According to ML-r²SCAN, TiSb on AlP(001) has an interfacial energy of 0.8 J/m^2.